rhombohedral MgNi3SnGe3Ir2 [R3m, no. 160] by ML-r²SCAN -> cohesive energy with spin-orbit coupling 4.55 eV/atom
trigonal Cd3Al3Ge2SbO14 [P321, no. 150] by ML-HSE -> refractive index 1.80
orthorhombic Tl2PoBr6 [Pba2, no. 32] by ML-r2SCAN+rVV10 shifted to the HSE06 gap -> efficiency of an ideal solar cell 0.5 μm thick by direct absorption 5.1 %
monoclinic Li6SbO5I [Cc, no. 9] by ML-r²SCAN -> distance to the next valence band 0.012 eV
Na12In5Ag8Bi5O30 [C2] by ML-HSE -> refractive index 2.15
tetragonal LaCr2C2 [I4/mmm, no. 139] by ML-r²SCAN -> interband ε2 (1.25 eV) 25.9
ZrAuIn2 [P4/mmm] by ML-r²SCAN -> cohesive energy with spin-orbit coupling 3.85 eV/atom
orthorhombic CsHoCdTe3 [Cmcm, no. 63], holmium-site zirconium (Zr_Ho), at the allowed chemical potentials that minimize its formation energy by ML-r2SCAN+rVV10 with HSE06 band edges (remark: further charges may be stable) -> formation energy with Fermi level at valence band top (charge -1) 2.53 eV